According to ML-r²SCAN+rVV10, CsKNaLuAs2 [No. 12] has a me* of 0.59 m_0.

At the ML-HSE06 level, MgTi2TlFe2Cl12 [No. 160] shows an estimated Eg of 2.11 eV.

At the ML-r²SCAN+rVV10 level, SrAuLaTe3 [No. 63] shows an estimated Eg of 1.14 eV.

At the ML-r²SCAN+U level, MgNiF4 [I41md] shows an enthalpy of formation of -3.07 eV atom⁻¹.